Sc6Mg2CP (Fm-3m, #225); ML-r2SCAN meta-GGA; plasma energy 1.80 eV
CaZr5N6 (C2/m, #12); ML-r2SCAN, from the Fermi surface; mean plasma energy ħω_p 5.75 eV
Au6Ag2B (Fm-3m, #225); ML-r2SCAN meta-GGA; plasma energy 6.34 eV
Ca2VRh9 (P4/mmm, #123); ML-r2SCAN meta-GGA; plasma energy 4.54 eV
AlSb2Te4 (R-3m); ML-r2SCAN+rVV10, from the Fermi surface; mean plasma energy ħω_p 2.95 eV
SrPdAu2Ge (Imm2, #44); ML-r2SCAN meta-GGA; plasma energy 4.83 eV
MgPdAgAl (F-43m, #216); ML-r2SCAN meta-GGA; plasma energy 8.24 eV
RhPd9Sb2 (P4/mmm); ML-r2SCAN meta-GGA; plasma energy 2.63 eV
V4SeC2P (P-6m2); ML-r2SCAN meta-GGA; plasma energy 3.48 eV
Y3SmO (Pm-3m); ML-r2SCAN meta-GGA; plasma energy 2.95 eV
Sc4ZrRu5 (P4/mmm, #123); ML-r2SCAN meta-GGA; plasma energy 6.46 eV
LiCa2C12P (P-3m1, #164); ML-r2SCAN meta-GGA; plasma energy ħω_p (r2SCAN) 4.73 eV
Zr3MnRh7Ir (R3m); ML-r2SCAN meta-GGA; plasma energy 3.13 eV
KTi7C26S14 (P3, #143); ML-r2SCAN+rVV10; plasma energy 2.01 eV
Y2IrAuIn4 (Amm2, #38); ML-r2SCAN meta-GGA; plasma energy 3.61 eV
ThCr2Si2-type HoIr2Si2; ML-r2SCAN meta-GGA; plasma energy 4.50 eV